Machine-learning estimates, not calculations

Within ML-predicted r²SCAN+rVV10, tetragonal CuAlS$_2$(110) on top of rhombohedral KPrO$_2$(10$\bar{1}$4) is found to have a work of separation of 0.8 J/m².
Within ML-predicted r²SCAN+rVV10, chalcopyrite CuInTe$_2$(103) on top of chalcopyrite AgGaTe$_2$(103) is found to have a work of separation of 1.25 J/m².
Within ML-predicted r²SCAN+rVV10, rhombohedral Ni$_3$S$_2$(10$\bar{1}$1) on top of ilmenite-type CaSnO$_3$(01$\bar{1}$2) (remark: this method failed a lab check: work of separation) is found to have a work of separation of 1.13 J/m².
β-Lu$_2$Si$_2$O$_7$(010) on top of tetragonal GeO$_2$(100) was studied in ML-predicted r²SCAN+rVV10, where its work of separation equals 0.64 J/m².
cubic HfW$_2$(111) on top of bcc Mo(111) was studied in ML-predicted r²SCAN+rVV10, where its work of separation equals 5.34 J/m².
Pmmn RuB2(110) on P6/mmm ThNi2(10-10) was studied in ML-predicted r²SCAN+rVV10, where its work of separation equals 4.51 J/m².
Within ML-predicted r²SCAN+rVV10, hexagonal Ho(10$\bar{1}$1) on top of cubic LaMg$_2$(110) is found to have a work of separation of 1.99 J/m².
Within ML-predicted r²SCAN+rVV10, tetragonal Mo$_5$Si$_3$(101) on top of fcc Ni(111) is found to have a work of separation of 4.31 J/m².
B2 YAg(100) on top of perovskite Ti$_3$AlC(110) was studied in ML-predicted r²SCAN+rVV10, where its work of separation equals 3.25 J/m².
cubic BaNbO$_3$(100) on top of TiSi$_2$(010) [Fddd] was studied in ML-predicted r²SCAN+rVV10, where its work of separation equals 1.94 J/m².
Pnma TiSi(210) on I4/mcm Mo5Si3(100) was studied in ML-predicted r²SCAN+rVV10, where its work of separation equals 3.92 J/m².
Within ML-predicted r²SCAN+rVV10, tetragonal Hf$_3$Te$_2$(001) on top of β-Mo$_2$N(101) is found to have a work of separation of 1.76 J/m².